Provenance: each value below was estimated by a machine-learned model emulating the named method, and none was calculated or measured. Some random noise has been added.

Going by ML-r2SCAN, the segregation energy per dopant atom for interstitial platinum at the interface between Ru and SiGe(110) (remark: an idealized interface) should be -1.7 eV.
The ML-r2SCAN number for the dopant segregation energy (positive if the dopant prefers the semiconductor interior to every interface site) of lithium at an interstitial site at the interface of Zr on Ge(111) (remark: an idealized interface) is -0.7 eV.
For zirconium at an interstitial site at the boundary between Si(001) and a film of Re (hcp) (remark: an idealized interface), the ML-r2SCAN minimum segregation energy (interface minus semiconductor interior, at the most favourable site) is -3.5 eV.
Result for the Pt/Ge(110) interface with an interstitial aluminum atom (remark: an idealized interface), ML-r2SCAN level, segregation energy (minimum dopant energy over interface sites minus its energy within the semiconductor): -3.78 eV.
The entry for an extra manganese atom between lattice sites at the junction of V<sub>3</sub>Pd (relaxed from COD 1523039) and Ge(110) (remark: an idealized interface) records the ML-r2SCAN bulk-to-interface segregation energy as -2.59 eV.
The short answer is that the ML-r2SCAN interface segregation energy (referenced to the dopant inside the semiconductor, negative if the best interface site attracts it) for RhSi on Ge(110) with a single niobium interstitial at the interface (remark: an idealized interface) is -3.5 eV.
Method: ML-r2SCAN; property: interface segregation energy; structure: one sulfur atom in an interstitial position at the interface that Si(110) forms with ZrMo<sub>2</sub> (relaxed from COD 1522745) (remark: an idealized interface); value: about -2.72 eV.
If ML-r2SCAN is used for an interface between YGe (CrB type) and Si(001) containing a single carbon interstitial (remark: an idealized interface), the resulting interface segregation energy (lowest-energy interface site minus semiconductor bulk site) is -2.3 eV.
Within ML-r2SCAN, the dopant segregation energy (positive if the dopant prefers the semiconductor interior to every interface site) for an extra lithium atom between lattice sites sitting between the a-Al<sub>2</sub>Mg<sub>2</sub>O<sub>5</sub> film and the Si(001) surface (remark: an idealized interface; a learned potential made the glass) comes to about -1.49 eV.
